Machine-learning estimates, not calculations

Calculations on Au(001) on molybdenum disilicide-structured WSi₂(101) with ML-predicted r²SCAN+rVV10 (remark: this method has passed no lab check, and failed one on pairs that react) yield an ideal work of separation of 2.83 J/m2.
With ML-predicted r²SCAN+rVV10, we obtain for P6/mmm YSi2(10-10) on P63/mmc BN(0001) (remark: this method failed a lab check: work of separation) an ideal work of separation of 0.36 J/m2.
Calculations on Fm-3m Cu(111) on Fd-3m YIr2(111) with ML-predicted r²SCAN+rVV10 yield an ideal work of separation of 3.08 J/m2.
Calculations on AlB2-type YbSi₂(112̄0) deposited on rhombohedral Sb₂TeSe₂(0001) with ML-predicted r²SCAN+rVV10 (remark: this method failed a lab check: work of separation) yield an ideal work of separation of 0.62 J/m2.
Calculations on hexagonal TaB₂(101̄1) deposited on cubic VH₂(111) with ML-predicted r²SCAN+rVV10 yield an ideal work of separation of 2.58 J/m2.
With ML-predicted r²SCAN+rVV10, we obtain for TiSi₂(021) (Cmcm) deposited on tetragonal MnIr(110) an ideal work of separation of 4.16 J/m2.
Calculations on Fddd Ag2SO4(001) on Fm-3m Rb2Se(111) with ML-predicted r²SCAN+rVV10 yield an ideal work of separation of 0.44 J/m2.
Calculations on tetragonal Ta₂Si(101) deposited on tetragonal Nb₃Si(100) with ML-predicted r²SCAN+rVV10 yield an ideal work of separation of 4.11 J/m2.
With ML-predicted r²SCAN+rVV10, we obtain for CsCl-type PrCd(100) deposited on tetragonal Sr₄As₂O(101) (remark: this method failed a lab check: work of separation) an ideal work of separation of 1.13 J/m2.
With ML-predicted r²SCAN+rVV10, we obtain for Pm-3m BaNbO3(100) on C2/c LiTa3O8(110) (remark: this method failed a lab check: work of separation) an ideal work of separation of 1.21 J/m2.
With ML-predicted r²SCAN+rVV10, we obtain for rutile RuO₂(100) deposited on monoclinic NbAs₂(201̄) an ideal work of separation of 1.55 J/m2.
Calculations on Os(0001) on GeO2(101) (rutile structure) with ML-predicted r²SCAN+rVV10 (remark: this method failed a lab check: a work of adhesion's change between two substrates) yield an ideal work of separation of 1.91 J/m2.
Calculations on α-Pa(101) deposited on hexagonal La₁₀Si₈O₃(101̄0) with ML-predicted r²SCAN+rVV10 yield an ideal work of separation of 2.55 J/m2.
Calculations on tetragonal ZnF₂(100) deposited on tetragonal InGaP₂(100) [zincblende (110)] with ML-predicted r²SCAN+rVV10 yield an ideal work of separation of 1.01 J/m2.
With ML-predicted r²SCAN+rVV10, we obtain for orthorhombic ZrSi(010) deposited on trigonal SiTe₂(0001) an ideal work of separation of 1.18 J/m2.
Calculations on hexagonal Nb₃Se₄(101̄0) deposited on α-Cr₂O₃(011̄2) with ML-predicted r²SCAN+rVV10 (remark: this method failed a lab check: work of separation) yield an ideal work of separation of 1.62 J/m2.